Approximate values from a learned model for real and hypothetical materials (not first-principles results).

CdGa2S2Se2 (P1)
functional: ML-r2SCAN+rVV10
cohesive energy with SOC: 3.41 eV atom⁻¹

tetragonal ordered Hg0.2Mg0.8O (I4/m, No. 87)
functional: ML-r2SCAN
cohesive energy with SOC: 4.48 eV atom⁻¹

Y2Pd3Ga2 (C2/m)
functional: ML-r2SCAN
cohesive energy with SOC: 4.59 eV atom⁻¹

orthorhombic Cu-Pt-In-K compound Cu2Pt4InK (C222, No. 21)
functional: ML-r2SCAN
cohesive energy with SOC: 4.19 eV atom⁻¹

tetragonal strontium magnesium platinum silicide (SrMgPtSi2) (I-4m2, No. 119)
functional: ML-r2SCAN
cohesive energy with SOC: 4.26 eV atom⁻¹

monoclinic lead ruthenium chloride (PbRuCl6) (C2/m, No. 12)
functional: ML-r2SCAN+rVV10
cohesive energy with SOC: 3.02 eV atom⁻¹

hexagonal Al-Zn-Ag-Rh compound Al3Zn5Ag3Rh (P63/mmc, No. 194)
functional: ML-r2SCAN
cohesive energy with SOC: 2.82 eV atom⁻¹

trigonal Ca-Cu-Au-Zn compound CaCuAu2Zn2 (P-3m1, No. 164)
functional: ML-r2SCAN
cohesive energy with SOC: 3.08 eV atom⁻¹